Learned estimates of DFT results for real and hypothetical materials (not calculations)

[ML-r2SCAN+rVV10] Cu₂SnTe₃(010) on top of Cu(110), lattice match 2: contact potential difference Φ(film) − Φ(substrate) = 0.00 eV